A fitted model's guesses for possibly hypothetical materials

* melt-quenched amorphous Ge–Te (87 at.% Ge and 13 at.% Te): ML-r2SCAN+rVV10 (remark: a learned potential made the glass) average coordination number 3.7
* melt-quenched amorphous Ga–Ge–Sb–Se (6 at.% Ga, 23 at.% Ge, 18 at.% Sb and 53 at.% Se): ML-r2SCAN+rVV10 (remark: a learned potential made the glass) average coordination number 2.8
* melt-quenched amorphous As–Sb–Te–Se (36 at.% As, 37 at.% Sb, 21 at.% Te and 6 at.% Se): ML-r2SCAN+rVV10 (remark: a learned potential made the glass) average coordination number 2.8
* melt-quenched amorphous Mo–Sb–Te–S (18 at.% Mo, 4 at.% Sb, 30 at.% Te and 48 at.% S): ML-r2SCAN+rVV10 (remark: a learned potential made the glass) average coordination number 3.3
* amorphous Sb34Na7Te59: ML-r2SCAN+rVV10 (remark: a learned potential made the glass) average coordination number 2.8
* a-Co–Fe–B (53 at.% Co, 25 at.% Fe and 22 at.% B): ML-r²SCAN (remark: a learned potential made the glass) average coordination number 12.2
* melt-quenched amorphous Li–C–N–H (13 at.% Li, 62 at.% C, 10 at.% N and 15 at.% H, ρ = 2.224 g/cm³): ML-r2SCAN+rVV10 (remark: a learned potential made the glass; the potential biases the coordination) average coordination number 3.4
* amorphous Si87N13 at 2.689 g/cm³: ML-r2SCAN+rVV10 (remark: a learned potential made the glass; the potential biases the coordination) average coordination number 3.9
* melt-quenched amorphous Cu–N (45 at.% Cu and 55 at.% N, ρ = 2.296 g/cm³): ML-r2SCAN+rVV10 (remark: a learned potential made the glass; the potential biases the coordination) average coordination number 4.4
* a-Co–B–C (62 at.% Co, 16 at.% B and 22 at.% C): ML-r²SCAN (remark: a learned potential made the glass) average coordination number 10.8
* melt-quenched amorphous Ga–Ge–Te–S (25 at.% Ga, 36 at.% Ge, 28 at.% Te and 11 at.% S): ML-r2SCAN+rVV10 (remark: a learned potential made the glass) average coordination number 3.4
* melt-quenched amorphous Ag–Se–S (6 at.% Ag, 23 at.% Se and 71 at.% S): ML-r2SCAN+rVV10 (remark: a learned potential made the glass) average coordination number 2.3